{"compound": "Bi2Sn2Se5", "space_group": "Pnna", "method": "ML-HSE06", "estimated electronic band gap [eV]": 0.95}
{"compound": "Y4Ti3O12", "space_group": "P-1", "method": "ML-HSE06", "estimated electronic band gap [eV]": 4.58}
{"compound": "V3Al4", "space_group": "I4/mmm", "method": "ML-HSE06", "estimated electronic band gap [eV]": 0.00}
{"compound": "Bi2FeScO6", "space_group": "P2_1/c", "method": "ML-HSE06", "estimated electronic band gap [eV]": 3.13}
{"compound": "Rb25Si3Sn2P15", "space_group": "Pnma", "method": "ML-HSE06", "estimated electronic band gap [eV]": 1.53}
{"compound": "Cs2Ta3Cl9", "space_group": "C2/m", "method": "ML-GW (G0W0 from HSE06)", "estimated electronic band gap [eV]": 2.83}
{"compound": "TaV3S8", "space_group": "P-6m2", "method": "ML-HSE06", "estimated electronic band gap [eV]": 0.00}
{"compound": "Ca2VO4Br", "space_group": "Pbcm", "method": "ML-HSE06", "estimated electronic band gap [eV]": 4.46}
{"compound": "RbHSeO4", "space_group": "P2_1/c", "method": "ML-HSE06", "estimated electronic band gap [eV]": 5.96}
{"compound": "ordered NiSe0.5S0.5", "space_group": "P-4m2", "method": "ML-HSE06", "estimated electronic band gap [eV]": 0.00}
{"compound": "HgZn2AsI3", "space_group": "Pmm2", "method": "ML-HSE06", "estimated electronic band gap [eV]": 1.82}
{"compound": "CdAlAsSe", "space_group": "R3m", "method": "ML-evGW0", "estimated electronic band gap [eV]": 2.43}
{"compound": "AlCrSe3", "space_group": "P2_1/m", "method": "ML-DD-RSH-CAM with spin-orbit coupling", "estimated electronic band gap [eV]": 1.86}
{"compound": "C13H9IN2O2", "space_group": "P-1", "method": "ML-HSE06", "estimated electronic band gap [eV]": 3.02}
{"compound": "CaIrN", "space_group": "P4_2/mmc", "method": "ML-HSE06", "estimated electronic band gap [eV]": 0.00}
{"compound": "InBSe3", "space_group": "P61", "method": "an ML model of an optimally tuned hybrid with spin-orbit coupling", "estimated electronic band gap [eV]": 2.74}
{"compound": "Sc2CoAl3", "space_group": "P6_3/mmc", "method": "ML-HSE06", "estimated electronic band gap [eV]": 0.00}
{"compound": "WSb2Se", "space_group": "P2_1/c", "method": "ML-HSE06", "estimated electronic band gap [eV]": 0.00}
{"compound": "C17H17BrO3", "space_group": "P-1", "method": "ML-HSE06", "estimated electronic band gap [eV]": 4.00}
{"compound": "Ga2S3", "space_group": "P4_122", "method": "ML-PBE0", "estimated electronic band gap [eV]": 3.23}
{"compound": "GaZr2TaO8", "space_group": "P-1", "method": "ML-HSE06", "estimated electronic band gap [eV]": 4.97}
{"compound": "Ba2Dy9Co2Ge4Ir", "space_group": "Pnma", "method": "ML-HSE06", "remark": "4f levels left out", "estimated electronic band gap [eV]": 0.00}
{"compound": "Na2Ag2ThS4", "space_group": "P4_2/mcm", "method": "ML-HSE06", "estimated electronic band gap [eV]": 2.25}
{"compound": "C9H18Cl2N6OS", "space_group": "P-1", "method": "ML-HSE06", "estimated electronic band gap [eV]": 4.16}
{"compound": "Mg3Ga2Te6", "space_group": "R-3m", "method": "ML-DD-r²SCANH with spin-orbit coupling", "estimated electronic band gap [eV]": 0.85}
{"compound": "MnMoN2", "space_group": "Pbcm", "method": "ML-HSE06", "estimated electronic band gap [eV]": 1.18}
{"compound": "BaLa2ZnSe4S", "space_group": "I4/mcm", "method": "ML-HSE06", "estimated electronic band gap [eV]": 1.96}
{"compound": "TlSmW2O8", "space_group": "C2/c", "method": "ML-HSE06", "remark": "4f levels left out", "estimated electronic band gap [eV]": 4.28}
{"compound": "CuGa2O2(MnO4)", "space_group": "C2/c", "method": "ML-HSE06", "estimated electronic band gap [eV]": 2.58}
{"compound": "Ca3TiO5", "space_group": "I4/mcm", "method": "ML-GW (G0W0 from r²SCAN)", "estimated electronic band gap [eV]": 5.47}
{"compound": "In3SbN4", "space_group": "R-3", "method": "ML-G0W0 with spin-orbit coupling", "estimated electronic band gap [eV]": 1.04}
{"compound": "KYMg15Ni3Ge2O24", "space_group": "C2/c", "method": "ML-HSE06", "estimated electronic band gap [eV]": 4.73}